README: all listed values are machine-learned estimates of what the stated method would give and should not be cited as calculations or measurements. Some random noise has been added.

The surrogate r2SCAN prediction for the segregation energy per dopant atom of Mo at an interstitial site at the interface that Si (100) forms with GdSi2 (remark: an idealized interface) is -3.2 eV.
For a vacancy of La next to interstitial Pd in hexagonal La2O3 (P-3m1), the Eb (neutral pair from neutral constituents, positive if bound) at the surrogate HSE06 level of theory is 6.1 eV.
For the E_bind (energy released on pairing) for neutral pair from neutral constituents for the vanadium interstitial adjacent to the Pd interstitial in diamond-cubic Ge (Fd-3m), the surrogate HSE06 value is about 1.3 eV.
Turning to the Te–Ta complex (Te$_{Si}$–Ta$_{i}$) in diamond cubic elemental silicon (Fd$\bar{3}$m), the surrogate HSE06 binding energy E$_b$ for neutral pair from neutral constituents (> 0 is attractive) amounts to 0.5 eV.
For the minimum segregation energy (interface minus semiconductor interior, at the most favourable site) of ScGa2 on SiGe (100) with a single Na interstitial at the interface (remark: an idealized interface), surrogate r2SCAN yields -1.1 eV.
For the segregation energy of the CuS2/Si (100) heterointerface hosting Li at an interstitial site (remark: an idealized interface), surrogate r2SCAN yields -1.2 eV.
